Machine-learning estimates, not calculations

ferroelectric orthorhombic HfO2, 1NN complex of the In-on-Hf substitution with substitutional Ta on the Hf site
functional: surrogate HSE06
binding energy (positive if they attract) (In_Hf(0) + Ta_Hf(+1) → In_Hf–Ta_Hf(+1)): 0.11 eV

wurtzite GaN, S_N-F_i complex
functional: ML-HSE06
remark: shallow levels aren't counted
thermodynamic charge transition level (+2/0) from the valence band: 0.26 eV

4H-SiC, Sc_Si-Cl_i pair
functional: surrogate HSE06
remark: shallow levels aren't counted
position of the +1/0 level above the VBM: 0.34 eV

θ-Al2O3 (space group C2/m), nearest-neighbor pair of a Mn_i interstitial and Mg in place of one Al atom
functional: ML-estimated HSE06
binding energy when E_F lies at the valence band's top: 1.36 eV

bulk 2H-MoS2, complex of F in place of one S atom and Sr replacing a Mo atom
functional: ML-predicted HSE06
neutral-state association energy: 2.24 eV

HfZrO4 (space group Pc), interstitial O atom and the Ag-on-Zr substitution on neighbouring sites, an ordered alloy
functional: ML-HSE06
binding energy, neutral complex from neutral partners: 1.39 eV

rutile TiO2, I_O-In_Ti complex
functional: ML-estimated HSE06
remark: shallow levels aren't counted
energy of the +2/0 transition above the valence band top: 0.7 eV

diamond cubic Si (space group Fd-3m), Bi_Si substitution next to interstitial lithium
functional: estimated HSE06
remark: shallow levels aren't counted
ε(+2/+1) referenced to the valence band edge: 0.78 eV

bixbyite Y2O3, one Te atom in place of a host O atom and a vacant Y site on neighbouring sites
functional: ML-HSE06
binding energy (positive if they attract) (Te_O(+2) + v_Y(+1) → Te_O–v_Y(+3)): 6.06 eV

diamond (C), one S atom in place of a host C atom adjacent to In occupying one C site
functional: ML-HSE06
binding energy for E_F pinned at the conduction band's bottom: 0.81 eV

SiGe, ordered as zinc blende (the real alloy is random), Ba on Si's site next to Sn on Ge's site
functional: estimated HSE06
remark: shallow levels aren't counted
transition level below conduction band (0/-1): 0.37 eV

crystalline InGaZnO4, with Ga and Zn ordered in rows, Si_Zn-V_O pair
functional: ML-HSE06
remark: shallow levels aren't counted
ε(+4/+2) measured down from the conduction band edge: 0.74 eV